{"compound": "NdMnN2", "space_group": "I-42d", "system": "(110) surface", "method": "ML-r²SCAN", "surface energy [J/m²]": 1.17}
{"compound": "VO2F", "space_group": "P31", "method": "ML-r²SCAN", "shear modulus [GPa]": 23.9}
{"compound": "Ba11Mn7Sn6O29", "space_group": "R-3c", "method": "ML-HSE06", "formation energy [eV per atom]": -2.27}
{"compound": "Na4Ni7(PO4)6", "space_group": "P1", "method": "ML-r²SCAN", "electronic permittivity": 3.02}
{"compound": "BaErB4C2", "space_group": "Pbam", "method": "ML-r²SCAN", "bulk modulus [GPa]": 130}
{"compound": "Zr2Be6GeN8", "space_group": "P1", "method": "ML-r²SCAN", "mean lattice thermal conductivity with one isotope of each element at 300 K by the Boltzmann equation in r2SCAN [W/(m K)]": 10.3}
{"compound": "C10H9AgF3N3O3S", "space_group": "P-1", "method": "ML-HSE06", "estimated band gap [eV]": 3.99}
{"compound": "SbMg2GaO6", "space_group": "R3", "system": "for T = 300 K", "method": "ML-r²SCAN", "isotopically pure lattice thermal conductivity [W/(m K)]": 11.5}
{"compound": "NbGe2(10-11)/hexagonal MoS2(0001) interface, coincidence cell 2", "method": "ML-r²SCAN+rVV10 with HSE06 band edges", "remark": "this method failed a lab check", "electron barrier [eV]": 0.53}
{"compound": "glassy Si24Se76", "method": "an ML model of a learned potential", "density [g/cm³]": 3.32}
{"compound": "La5AuSe4", "space_group": "Immm", "method": "ML-r²SCAN+rVV10", "estimated band gap [eV]": 0.00}
{"compound": "Rh11VO18", "space_group": "Pc", "method": "ML-PBEsol", "estimated band gap [eV]": 0.06}